Compound & Symmetry & Case & Method & Remark & Result \\
\hline
ScC2 & I4/mmm & neutral Sc vacancy, Sc-rich & ML-DFT-r2SCAN & - & formation energy 4.60 eV \\
Co2MgAl & Fm-3m & (111) surface & ML-DFT-r2SCAN & - & surface energy 1.92 J/m² \\
melt-quenched amorphous HfO$_{2}$–BaO–ZrO$_{2}$ (61 mol% HfO$_{2}$, 20 mol% BaO, 19 mol% ZrO$_{2}$) & - & - & ML-r2SCAN+rVV10 & a learned potential made the glass & density 7.62 g/cm³ \\
amorphous SrO$_{0.61}$N$_{0.26}$/SiGe$_{3}$ & - & - & ML-r2SCAN with hybrid band edges & a learned potential made the glass; this method failed a lab check & electron barrier 0.56 eV \\
melt-quenched amorphous Al$_{2}$O$_{3}$–P$_{2}$O$_{5}$–TiO$_{2}$–In$_{2}$O$_{3}$ (42.9 mol% Al$_{2}$O$_{3}$, 19.3 mol% P$_{2}$O$_{5}$, 31.9 mol% TiO$_{2}$, 5.9 mol% In$_{2}$O$_{3}$) & - & - & ML-r2SCAN+rVV10 & a learned potential made the glass & Young's modulus 106 GPa \\
TiS & Pnma & S and Ti on each other's sites, charge: 0 & ML-DFT-r2SCAN & - & energy to exchange two nearby atoms 7.44 eV \\
CuSbS$_{2}$ & C2/m & - & ML-r2SCAN+rVV10 & - & estimated band gap 0.72 eV \\
Im-3m W(100) on Fm-3m ThO2(111) & - & - & ML-r2SCAN+rVV10 & this method failed a lab check & work of separation 1.89 J/m² \\
Cu$_{6}$Sn$_{5}$(001)/HfSiO$_{4}$(100) contact & - & - & ML-r2SCAN+rVV10 with HSE06 band edges & this method failed a lab check & electron barrier 2.57 eV \\
LaY$_{2}$Be$_{9}$ & Immm & - & ML-DFT-r2SCAN & - & shear modulus 49 GPa \\
CuAu(101)/orthorhombic perovskite-type LaInO$_{3}$(001) & - & - & ML-r2SCAN+rVV10 & this method failed a lab check & work of separation 1.24 J/m² \\
TaAg (111) surface & Cmcm & - & ML-DFT-r2SCAN & - & work function 4.39 eV \\
CaSn$_{2}$GeTe$_{4}$ & P2/m & - & ML-DFT-r2SCAN & - & estimated band gap 0.38 eV \\
Cu$_{5}$Si$_{2}$S (011) surface & P2$_{1}$/m & - & ML-r2SCAN+D4 & - & work function 4.75 eV \\
LaLuS$_{3}$ & Cmcm & - & ML-r2SCAN+rVV10, without spin-orbit coupling, averaged at 300 K, over all directions & - & mean hole mass 0.74 mₑ \\
LaInTe$_{3}$ & Pnma & - & ML-DFT-r2SCAN & - & electron effective mass 0.49 electron masses \\
Sb$_{3}$Al/amorphous SiO$_{2}$ & - & - & ML-DFT-r2SCAN & a learned potential made the glass; this method failed a lab check & effective work function 4.11 eV \\
Ni$_{14}$ZnAu & Amm2 & - & ML-DFT-r2SCAN & - & plasma frequency 5.14 eV \\
SrSnN$_{2}$ (100) surface & Pna2$_{1}$ & - & ML-DFT-r2SCAN & - & surface energy 1.05 J/m² \\
BiScO$_{3}$/YSc$_{0.5}$In$_{0.5}$O$_{3}$ heterojunction on PbHf$_{0.25}$Ti$_{0.75}$O$_{3}$(001) & - & - & an ML model of a dielectric-dependent hybrid + spin-orbit coupling & this method failed a lab check & electron barrier from the first layer into the second 2.00 eV \\
Ti2NiB3 & Pmmm & - & ML-DFT-r2SCAN & without LO-TO splitting & highest zone-center phonon 814 cm⁻¹ \\
P-6m2 MoC(10-10) on P21/c La2SiO5(100) & - & - & ML-r2SCAN+rVV10 with HSE06 band edges & this method failed a lab check & electron barrier 3.79 eV \\
Al$_{2}$InAu$_{4}$O$_{3}$ & P$\bar{3}$m1 & - & an ML model of the bands' velocities (r2SCAN, with PBEsol's spin-orbit correction) & - & plasma energy in r2SCAN 4.35 eV \\
Sb(0001)/ZnGeO$_{3}$(0001) contact & - & - & ML-r2SCAN+rVV10 with HSE06 band edges & this method failed a lab check & electron barrier 1.67 eV \\
AlInP$_{2}$(112) [zincblende (110)]/ErNiSb(110) interface & - & - & ML-r2SCAN+rVV10 & this method failed a lab check & work of separation 1.56 J/m² \\
SrCuAs(0001)/Ag$_{2}$ZnSiS$_{4}$(010) interface & - & - & ML-r2SCAN+rVV10 & this method failed a lab check & work of separation 0.91 J/m² \\
ZnFe$_{2}$Si$_{2}$O$_{8}$ & R$\bar{3}$ & - & ML-r2SCAN+U & - & estimated band gap 2.83 eV \\
1L-phosphorene on a NbC(100) electrode & - & - & ML-r2SCAN+rVV10 & - & unrelaxed work of separation 0.92 J/m² \\
AlP(110)/cubic SrZrO$_{3}$(110) interface & - & - & ML-r2SCAN+rVV10 & this method failed a lab check & work of separation 1.87 J/m² \\
TaB on InGaP2(110) & - & - & ML-r2SCAN with HSE06 band edges & this method failed a lab check & electron barrier 0.77 eV \\
NaAc(SO$_{4}$)$_{2}$ & P2$_{1}$/c & - & ML-DFT-r2SCAN & - & static dielectric constant 8.2 \\
Sr2CaIrO6 & I4/m & - & ML-DFT-r2SCAN & - & hole mass 3.3 m_e \\